Calculated results with some random noise added

zincblende zinc selenide, Al atom occupying a Zn lattice site paired with a vacant Se site; approximate DFT-HSE06; binding energy (positive if they attract) (Al_Zn(+1) + v_Se(0) → Al_Zn–v_Se(+1)) -0.08 eV
4H-silicon carbide (P6₃mc), vacant C site; approximate DFT-HSE06; transition level above valence band (+1/0) 1.45 eV
c-silicon, substitutional Au atom; approximate DFT-HSE06; transition level above valence band (+1/0) -0.46 eV
quartz (silica) (P3₂21), Sn atom occupying a Si lattice site paired with the F interstitial; approximate DFT-HSE06 (remark: Sn_Si–F_i can rearrange into a lower defect; F_i can rearrange into a lower defect); binding energy (positive if they attract) (between neutral defects) 1.01 eV
wurtzite aluminum nitride, Hf atom occupying an Al lattice site paired with a vacant N site; approximate DFT-HSE06 (remark: Hf_Al–v_N(+4) may not be converged; at or just beyond a band edge in HSE06); transition level above valence band (+4/+3) -0.35 eV
wurtzite gallium nitride, O atom occupying a N lattice site paired with an O atom occupying a N lattice site; approximate DFT-HSE06; transition level above valence band (+2/0) 2.91 eV
zinc-blende InP (F-43m), Sn on In's site next to a vacancy of In; approximate DFT-HSE06 (remark: Sn_In–v_In can rearrange into a lower defect; v_In can rearrange into a lower defect); binding energy (positive if they attract) (Fermi level at the conduction band's bottom) 1.07 eV
alpha-alumina, C atom occupying an Al lattice site paired with a N atom occupying an O lattice site; approximate DFT-HSE06 (remark: C_Al–N_O(-6) can rearrange into a lower defect; C_Al–N_O(-6) has rearranged away from the named sites; some electrons of C_Al–N_O(-6) may be the host's own; C_Al–N_O(-6) may not be converged; the host may rearrange around C_Al–N_O(-6); the host may rearrange around C_Al(-3)); binding energy (positive if they attract) (C_Al(-3) + N_O(-1) + 2 e⁻ → C_Al–N_O(-6)) -0.4 eV
monoclinic zirconia (P2₁/c), N atom occupying an O lattice site paired with an Y atom occupying a Zr lattice site; approximate DFT-HSE06; binding energy (positive if they attract) (Fermi level at mid-gap) -0.31 eV
c-boron nitride, C atom occupying a N lattice site paired with a Mg atom occupying a B lattice site; approximate DFT-HSE06; transition level above valence band (0/-1) 1.87 eV
cubic indium oxide, Mo atom occupying an In lattice site paired with a Sn atom occupying an In lattice site; approximate DFT-HSE06; transition level above valence band (+4/+3) 1.54 eV
rhombohedral LaAlO3 (R-3c), Ca on La's site next to N on O's site; approximate DFT-HSE06; binding energy (positive if they attract) (Ca_La(-1) + N_O(-1) → Ca_La–N_O(-2)) -0.38 eV
HfZrO4 (Pc), N on O's site next to a vacancy of O, an ordered alloy; approximate DFT-HSE06 (remark: a level of N_O–v_O may be missing); binding energy (positive if they attract) (Fermi level at the conduction band's bottom) 0.01 eV
hafnium silicate (I4₁/amd), vacant Hf site paired with a vacant O site; approximate DFT-HSE06 (remark: the host may rearrange around v_Hf–v_O(+3); v_Hf–v_O(+3) may not be converged; the host may rearrange around v_Hf–v_O(+2)); transition level above valence band (+3/+2) 0.81 eV
monoclinic HfO2 (P21/c), La on Hf's site next to Ta on Hf's site; approximate DFT-HSE06 (remark: the host may rearrange around La_Hf–Ta_Hf(+2)); transition level above valence band (+2/+1) -0.07 eV
rocksalt zirconium nitride, Al–vacancy pair moving on the Zr sublattice; approximate DFT-r2SCAN (remark: The lowest form has the vacancy as far from the guest as the definition allows, so they may repel, and be kept together only by the definition); migration barrier (in all three dimensions) 4.76 eV
zincite (zinc oxide), Na atom occupying a Zn lattice site paired with a S atom occupying an O lattice site; approximate DFT-HSE06 (remark: Na_Zn–S_O(+5) can rearrange into a lower defect; the host may rearrange around Na_Zn–S_O(+5); Na_Zn–S_O(+5) may not be converged; a level of Na_Zn may be missing; the host may rearrange around S_O(+2)); binding energy (positive if they attract) (Na_Zn(-1) + S_O(+2) + 4 h⁺ → Na_Zn–S_O(+5)) 4.41 eV
rutile SnO2 (P42/mnm), Al on Sn's site next to Nb on Sn's site; approximate DFT-HSE06; binding energy (positive if they attract) (Al_Sn(-1) + Nb_Sn(+1) → Al_Sn–Nb_Sn(0)) 0.32 eV
Ni (Fm-3m), W migration by the vacancy mechanism, fcc, on Ni's site, paired with a vacancy of Ni; approximate DFT-r2SCAN; migration barrier (in all three dimensions) 0.91 eV
ordered crystalline IGZO, interstitial Fe (Feᵢ) diffusion, triply positive, unpaired electrons: 5; approximate DFT-HSE06; migration barrier (along [0 1 0]) 1.57 eV
zinc-blende GaAs (F-43m), S on As's site next to Si on Ga's site; approximate DFT-HSE06; binding energy (positive if they attract) (between neutral defects) -0.71 eV
zincblende cadmium telluride, P–vacancy pair moving on the Te sublattice, singly positive; approximate DFT-r2SCAN; migration barrier (in all three dimensions) 2.05 eV
rocksalt magnesium oxide, Ga–vacancy pair moving on the Mg sublattice, singly negative; approximate DFT-HSE06; migration barrier (in all three dimensions) 1.52 eV
monoclinic gallium oxide, Fe atom occupying a Ga lattice site paired with a Mg atom occupying a Ga lattice site; approximate DFT-HSE06; binding energy (positive if they attract) (Fe_Ga(0) + Mg_Ga(0) → Fe_Ga–Mg_Ga(0)) 0.86 eV